# Surrogate-model predictions for materials that may not exist (not calculations)

compound & functional & remark & result \\
\hline
InAsP (68.75% P)/In$_{0.125}$Al$_{0.875}$As$_{0.6875}$P$_{0.3125}$ heterojunction, (001) orientation, at the in-plane lattice constant of InAs & ML-HSE06 with spin–orbit coupling & this method failed a lab check & conduction band step from InAs$_{0.3125}$P$_{0.6875}$ to In$_{0.125}$Al$_{0.875}$As$_{0.6875}$P$_{0.3125}$ 0.46 eV \\
In0.1875Al0.8125N/In0.1875Al0.0625Ga0.75N on ZnO(0001) & ML-HSE06 with spin–orbit coupling & this method failed a lab check & conduction band step from In$_{0.1875}$Al$_{0.8125}$N to In$_{0.1875}$Al$_{0.0625}$Ga$_{0.75}$N -0.79 eV \\
Al0.875Ga0.125As/In0.1875Al0.25Ga0.5625As on GaAs(001) & ML-HSE06 with spin–orbit coupling & this method failed a lab check & conduction band step from Al$_{0.875}$Ga$_{0.125}$As to In$_{0.1875}$Al$_{0.25}$Ga$_{0.5625}$As -0.10 eV \\
magnesium sulfide/gallium phosphide heterojunction, (110) orientation, at the in-plane lattice constant of Ge & ML-HSE06 with spin–orbit coupling & this method failed a lab check & conduction band step from MgS to GaP -0.46 eV \\
In0.9375Ga0.0625As/GaAs0.1875Sb0.8125 on AlP0.3125Sb0.6875(110) & ML-HSE06 with spin–orbit coupling & this method failed a lab check & conduction band step from In$_{0.9375}$Ga$_{0.0625}$As to GaAs$_{0.1875}$Sb$_{0.8125}$ 0.78 eV \\
In0.375Ga0.625As/InSb on InP(110) & ML-HSE06 with spin–orbit coupling & this method failed a lab check & conduction band step from In$_{0.375}$Ga$_{0.625}$As to InSb 0.34 eV \\
In0.25Ga0.75As0.125Sb0.875/InAs on GaSb(110) & ML-HSE06 with spin–orbit coupling & this method failed a lab check & conduction band step from In$_{0.25}$Ga$_{0.75}$As$_{0.125}$Sb$_{0.875}$ to InAs -0.72 eV \\
InAlAs (75% In)/In$_{0.625}$Al$_{0.375}$As$_{0.875}$Sb$_{0.125}$ heterojunction, (001) orientation, at the in-plane lattice constant of In$_{0.75}$Al$_{0.25}$As & ML-HSE06 with spin–orbit coupling & this method failed a lab check & conduction band step from In$_{0.75}$Al$_{0.25}$As to In$_{0.625}$Al$_{0.375}$As$_{0.875}$Sb$_{0.125}$ 0.15 eV \\
In0.0625Al0.0625Ga0.875N/In0.25Al0.75N on ZnO(10−10) & ML-HSE06 with spin–orbit coupling & this method failed a lab check & conduction band step from In$_{0.0625}$Al$_{0.0625}$Ga$_{0.875}$N to In$_{0.25}$Al$_{0.75}$N 0.18 eV \\
Si0.875Sn0.125/Al0.5Ga0.5As0.5625Sb0.4375 on Si(001) & ML-HSE06 with spin–orbit coupling & this method failed a lab check & conduction band step from Si$_{0.875}$Sn$_{0.125}$ to Al$_{0.5}$Ga$_{0.5}$As$_{0.5625}$Sb$_{0.4375}$ 0.35 eV \\
indium phosphide/germanium heterojunction, (110) orientation, at the in-plane lattice constant of InAs & ML-HSE06 with spin–orbit coupling & this method failed a lab check & conduction band step from InP to Ge -0.47 eV \\
CdSe/Hg0.5625Mg0.4375Te on CdTe(001) & ML-HSE06 with spin–orbit coupling & this method failed a lab check & conduction band step from CdSe to Hg$_{0.5625}$Mg$_{0.4375}$Te 0.34 eV \\
CdMgTe (31.25% Cd)/Cd$_{0.3125}$Mg$_{0.6875}$S$_{0.1875}$Te$_{0.8125}$ heterojunction, (001) orientation, at the in-plane lattice constant of MgSe$_{0.5625}$Te$_{0.4375}$ & ML-HSE06 with spin–orbit coupling & this method failed a lab check & conduction band step from Cd$_{0.3125}$Mg$_{0.6875}$Te to Cd$_{0.3125}$Mg$_{0.6875}$S$_{0.1875}$Te$_{0.8125}$ -0.29 eV \\
GaPSb (31.25% Sb)/GaAsP (50% P) heterojunction, (001) orientation, at the in-plane lattice constant of GaAs & ML-HSE06 with spin–orbit coupling & this method failed a lab check & conduction band step from GaP$_{0.6875}$Sb$_{0.3125}$ to GaAs$_{0.5}$P$_{0.5}$ -0.05 eV \\
Si0.25Ge0.75/Si0.6875Ge0.3125 on Ge(110) & ML-HSE06 with spin–orbit coupling & this method failed a lab check & conduction band step from Si$_{0.25}$Ge$_{0.75}$ to Si$_{0.6875}$Ge$_{0.3125}$ -0.25 eV \\
In$_{0.625}$Ga$_{0.375}$As$_{0.5625}$P$_{0.4375}$/In$_{0.5}$Al$_{0.5}$As$_{0.375}$P$_{0.625}$ heterojunction, (001) orientation, at the in-plane lattice constant of GaAs & ML-HSE06 with spin–orbit coupling & this method failed a lab check & conduction band step from In$_{0.625}$Ga$_{0.375}$As$_{0.5625}$P$_{0.4375}$ to In$_{0.5}$Al$_{0.5}$As$_{0.375}$P$_{0.625}$ 0.49 eV \\
InAlAs (68.75% In)/Zn$_{0.3125}$Cd$_{0.6875}$Se$_{0.9375}$Te$_{0.0625}$ heterojunction, (110) orientation, at the in-plane lattice constant of InAs & ML-HSE06 with spin–orbit coupling & this method failed a lab check & conduction band step from In$_{0.6875}$Al$_{0.3125}$As to Zn$_{0.3125}$Cd$_{0.6875}$Se$_{0.9375}$Te$_{0.0625}$ 0.04 eV \\
In$_{0.75}$Ga$_{0.25}$As$_{0.8125}$Sb$_{0.1875}$/In$_{0.3125}$Al$_{0.6875}$As$_{0.5}$Sb$_{0.5}$ heterojunction, (001) orientation, at the in-plane lattice constant of InAs$_{0.5}$P$_{0.5}$ & ML-HSE06 with spin–orbit coupling & this method failed a lab check & conduction band step from In$_{0.75}$Ga$_{0.25}$As$_{0.8125}$Sb$_{0.1875}$ to In$_{0.3125}$Al$_{0.6875}$As$_{0.5}$Sb$_{0.5}$ 1.09 eV \\
In$_{0.875}$Al$_{0.125}$As$_{0.6875}$P$_{0.3125}$/InGaAs (75% In) heterojunction, (110) orientation, at the in-plane lattice constant of Hg$_{0.3125}$Mg$_{0.6875}$Se & ML-HSE06 with spin–orbit coupling & this method failed a lab check & conduction band step from In$_{0.875}$Al$_{0.125}$As$_{0.6875}$P$_{0.3125}$ to In$_{0.75}$Ga$_{0.25}$As -0.25 eV \\
AlGaAs (81.25% Al)/CdSSe (25% Se) heterojunction, (001) orientation, at the in-plane lattice constant of In$_{0.0625}$Ga$_{0.9375}$As & ML-HSE06 with spin–orbit coupling & this method failed a lab check & conduction band step from Al$_{0.8125}$Ga$_{0.1875}$As to CdS$_{0.75}$Se$_{0.25}$ -0.99 eV \\
InAlN (25% In)/AlGaN (75% Al) heterojunction, (0001) orientation, at the in-plane lattice constant of GaN & ML-HSE06 with spin–orbit coupling & this method failed a lab check & conduction band step from In$_{0.25}$Al$_{0.75}$N to Al$_{0.75}$Ga$_{0.25}$N 0.88 eV \\
AlAs/Cd0.6875Mg0.3125Se on In0.375Al0.625As(001) & ML-HSE06 with spin–orbit coupling & this method failed a lab check & conduction band step from AlAs to Cd$_{0.6875}$Mg$_{0.3125}$Se -0.58 eV \\
GaAsSb (81.25% Sb)/InAsSb (12.5% Sb) heterojunction, (001) orientation, at the in-plane lattice constant of InP & ML-HSE06 with spin–orbit coupling & this method failed a lab check & conduction band step from GaAs$_{0.1875}$Sb$_{0.8125}$ to InAs$_{0.875}$Sb$_{0.125}$ -0.84 eV \\
In$_{0.3125}$Al$_{0.5625}$Ga$_{0.125}$P/GaAsSb (75% Sb) heterojunction, (001) orientation, at the in-plane lattice constant of In$_{0.375}$Al$_{0.625}$As & ML-HSE06 with spin–orbit coupling & this method failed a lab check & conduction band step from In$_{0.3125}$Al$_{0.5625}$Ga$_{0.125}$P to GaAs$_{0.25}$Sb$_{0.75}$ 0.21 eV \\